Formula & Method & Remark & Result \\
\hline
glassy Si$_{0.87}$Sc$_{0.13}$O$_{1.555}$N$_{0.253}$ & ML-r²SCAN & a learned potential made the glass & estimated band gap E$_g$ including band-tail states 3.62 eV \\
amorphous S28Sb29Si17Te19Se7 & ML-HSE & a learned potential made the glass & estimated E$_{gap}$ (excl. tail states) 1.87 eV \\